Estimated by a model fitted to DFT

surrogate hybrid DFT (HSE06) gives the C–O complex (C_i–O_i) in alpha-Ge a binding energy (C_i^× + O_i^× ⇌ (C_i–O_i)^×, positive if bound) of 1.26 eV.